These calculated values have been blurred a little, so none is exact

Formula	Symmetry	Case	Functional	Remark	Result
WSe2	P63/mmc	Zn_int in charge state 0, bulk 2H	approximate r2SCAN	-	kinetic barrier to long-range diffusion (within the (0 0 1) plane) 1.35 eV
alpha-BeO	-	complex of B on the Be site and Li on the Be site	approximate HSE06	-	complex binding energy for total charge +1 0.31 eV
monoclinic HfO2	-	Sn_Hf-Y_Hf pair	approximate HSE06	-	association energy for Sn_Hf(0) + Y_Hf(-1) → Sn_Hf–Y_Hf(-1) 0.3 eV
Si2N2O	Cmc21	single B atom replacing Si and P substituting for Si on neighbouring sites	approximate HSE06	-	thermodynamic 0/-2 level above the valence band 5.42 eV
α-Al2O3	R-3c	complex of a H_i interstitial and an extra, interstitial O atom	approximate HSE06	-	transition level above valence band (+2/+1) 0.91 eV
tetragonal SrTiO3	-	interstitial Ru atoms in charge state +1, unpaired electrons: 1	approximate r2SCAN	The search reached its limit of time before it had tried every likely hop, so a lower path is likelier than usual; The lowest form's or the saddle's largest moves, in the smaller cell and then in HSE06, add up to over 0.8 Å, so HSE06's value is less sure	energy barrier for diffusion (excluding formation) (in all three dimensions) 1.56 eV
Y3Al5O12	-	diffusing Co interstitials [+3], garnet, unpaired electrons: 4	approximate r2SCAN	-	activation energy for migration (in all three dimensions) 0.9 eV
quartz-type GeO2	-	hafnium on the germanium site beside an Al_Ge substitution	approximate HSE06	-	complex binding energy with E_F at mid-gap 0.25 eV
SiC	-	B_C with a neighbouring V_C with charge +1, 3C	approximate r2SCAN	-	rate-limiting migration barrier (in all three dimensions) 6.04 eV
wurtzite GaN	-	1NN complex of Zn at a site normally held by Ga with the Li-on-Ga substitution	approximate HSE06	the host may rearrange around Li_Ga–Zn_Ga(0)	E_B (neutral) 0.38 eV
bixbyite In2O3	-	nearest-neighbour pair of Ga occupying one In site and the N_O substitutional defect	approximate HSE06	-	fixed-charge binding energy (q = +1) 0.83 eV
bixbyite Y2O3	-	nearest-neighbor pair of a vacant Y site and N on the O site	approximate HSE06	-	pair binding energy (N_O(0) + v_Y(0) → N_O–v_Y(0)) 4.5 eV